Machine-learning estimates, not calculations

surrogate r2SCAN+rVV10 predicts that SrAgP(10-14) covered by SrS(100) has a work of separation of 0.69 J/m².

surrogate r2SCAN+rVV10 predicts that Fd-3m Si(111) on F-43m AlP(110) has a work of separation of 1.84 J/m².